These calculated values have been blurred a little, so none is exact

baddeleyite-type hafnium dioxide, Nb dopant on a Hf site neighboring a La dopant on a Hf site
functional: approximate HSE06 hybrid DFT
trap level Et − Ev (+/0): 0.59 eV